Estimated by a model fitted to DFT

compound	symmetry	case	theory	remark	result
α-beryllia	-	pair made of Be-site Mg and an interstitial Na atom	ML-predicted HSE06	-	binding energy ((Mg_Be–Na_i)[3-] formed from Mg_Be[2-] + Na_i[-], positive if bound) 0.56 eV
wurtzite gallium(III) nitride	P6_3mc	pair made of an interstitial Be atom and an interstitial F atom	surrogate HSE06	-	binding energy (neutral pair from neutral constituents, positive if bound) 4.14 eV
diamond-cubic Ge	Fd-3m	Br on Ge's site next to interstitial O	estimated HSE06	shallow levels aren't counted	(3+/2+) level relative to the valence band maximum 0.12 eV
zinc-blende ZnSe	F-43m	W on Zn's site next to interstitial N	ML-estimated HSE06	shallow levels aren't counted	(+/0) level's depth below the conduction band minimum 0.8 eV
β-gallia	-	pair made of Ga-site Mo and Ga-site Y	estimated HSE06	shallow levels aren't counted	(3+/2+) level relative to the valence band maximum 1.35 eV
m-hafnium dioxide	-	pair made of O-site C and an interstitial Cr atom	ML-estimated HSE06	-	binding energy ((C_O–Cr_i)[2+] formed from C_O[+] + Cr_i[+], positive if bound) 1.93 eV
rutile germanium oxide	-	S hopping between interstitial positions, net charge 0	ML-predicted r2SCAN	-	migration barrier 0.8 eV
c-boron nitride	-	pair made of B-site W and an interstitial F atom	ML-estimated HSE06	shallow levels aren't counted	(-/2-) level relative to the valence band maximum 5.65 eV
2H-molybdenum(IV) sulfide	P6_3/mmc	pair made of S-site N and an interstitial C atom	surrogate HSE06	-	binding energy ((N_S–C_i)[+] formed from N_S[-] + C_i[2+], positive if bound) 3.06 eV
tungstenite (tungsten disulphide)	P6_3/mmc	pair made of W-site K and a W vacancy	surrogate HSE06	shallow levels aren't counted	(-/2-) level relative to the valence band maximum 0.87 eV
3C-carborundum	F-43m	pair made of C-site Li and Si-site P	ML-HSE06	shallow levels aren't counted	(+/0) level relative to the valence band maximum 0.8 eV
alpha-quartz silicon dioxide	P3_221	pair made of Si-site Lu and an interstitial H atom	surrogate HSE06	shallow levels aren't counted	(2+/+) level relative to the valence band maximum 0.01 eV
fluorite-type calcium difluoride	-	Mo hopping between interstitial positions, net charge 0	ML-predicted HSE06	-	migration barrier 1.3 eV
c-elemental silicon	-	pair made of a substitutional Bi dopant and an interstitial Cr atom	estimated HSE06	-	binding energy (E_F at the CBM, positive if bound) 0.26 eV
indium gallium zinc oxide	P2/m	pair made of In-site Fe and Zn-site Mg, atomically ordered alloy	estimated HSE06	-	binding energy (E_F at midgap, positive if bound) 0 eV
alpha-aluminium oxide	R-3c	pair made of Al-site Zr and an interstitial F atom	estimated HSE06	shallow levels aren't counted	(+/0) level's depth below the conduction band minimum 6.89 eV
wurtzite aluminium nitride	-	pair made of Al-site Sc and an interstitial Cr atom	estimated HSE06	shallow levels aren't counted	(2+/+) level relative to the valence band maximum 1.86 eV
zincblende gallium(III) phosphide	-	Pd hopping between interstitial positions, net charge 0	ML-HSE06	-	migration barrier 0.46 eV
zircon-type hafnium orthosilicate	-	Mn hopping between interstitial positions, net charge +4	ML-HSE06	-	migration barrier 1.1 eV
anatase TiO2	I41/amd	Si on Ti's site next to interstitial Mn	ML-HSE06	-	binding energy (Fermi level at the host's own trapped hole's level, positive if bound) 0.7 eV
c-boron monoarsenide	-	pair made of B-site Nb and B-site Si	estimated HSE06	shallow levels aren't counted	(2+/+) level relative to the valence band maximum 0.67 eV
hafnium zirconate	Pc	pair made of Hf-site Li and an interstitial H atom, atomically ordered alloy	ML-estimated HSE06	-	binding energy (neutral pair from neutral constituents, positive if bound) 5.09 eV
zincblende gallium(III) arsenide	F-43m	pair made of As-site O and an interstitial N atom	ML-estimated HSE06	-	binding energy ((O_As–N_i)[+] formed from O_As[+] + N_i[0], positive if bound) 1.06 eV
diamond-cubic carbon	-	Sb hopping between interstitial positions, singly negative	surrogate HSE06	-	migration barrier 5.51 eV